(TeO2)0.837(Ta2O5)0.163 glass; ML-DFT (r2SCAN) (remark: a learned potential made the glass); predicted energy gap including band tails 2.58 eV
Te12Se88 glass; ML-hybrid DFT (HSE06) (remark: a learned potential made the glass); predicted Eg excluding tail states 1.93 eV
Ga58Sb25Se4S13 glass; ML-hybrid DFT (HSE06) (remark: a learned potential made the glass); predicted Eg excluding tail states 1.63 eV
amorphous Y44Ta30Si26 oxide; ML-hybrid DFT (HSE06) (remark: a learned potential made the glass); predicted energy gap including band tails 5.14 eV